Values estimated by a neural network for known or invented materials (not simulated directly)

## BaZn₃O₄ (I4/mcm)
ML-r2SCANh results
static permittivity: 16.1

## Sc3SbI2 (P-3m1)
ML-r2SCAN+rVV10 results
bulk modulus: 39.7 GPa

## cubic Cu₃Au(111)/triclinic Nb₂Se₉(010)
ML-r2SCAN+rVV10 results
remark: this method failed a lab check
work of separation: 1.24 J/m²

## CaGeO3 (C2/c), (100) surface
ML-r²SCAN results
surface energy: 0.91 J/m²